Machine-learning estimates

ScTa2MnC4 [P2/m, No. 10]
functional: ML-r²SCAN
modulus of elasticity in shear: 186 GPa

Ca3GeAsH5 [P-6, No. 174]
functional: ML-r²SCAN
estimated band gap: 1.34 eV

β-Ga1.5In0.5O3/β-Al0.75In0.5Ga0.75O3 heterojunction on a (010) β-Ga2O3 substrate
functional: an ML model of a dielectric-dependent hybrid + spin-orbit coupling
remark: this method failed a lab check
valence band offset Ev(β-In0.5Ga1.5O3) − Ev(β-Al0.75In0.5Ga0.75O3): 0.00 eV

BaIr4Ag [F-43m, No. 216], (111) slab
functional: ML-r²SCAN
surface formation energy: 1.12 J/m^2